Machine-learning estimates, not calculations

* tetragonal Ca4Sb2O(001)/orthorhombic SrGd2O4(001) stack: ML-r²SCAN+rVV10 interface separation energy 0.69 J/m^2
* tetragonal YB4(001)/trigonal Ta2C(10-10) stack: ML-r²SCAN+rVV10 interface separation energy 5.36 J/m^2
* cubic CoSi2(110)/orthorhombic Cr3C2(001) stack: ML-r²SCAN+rVV10 interface separation energy 4.19 J/m^2
* hexagonal WC(11-20)/hexagonal Co(10-11) stack: ML-r²SCAN+rVV10 interface separation energy 4.42 J/m^2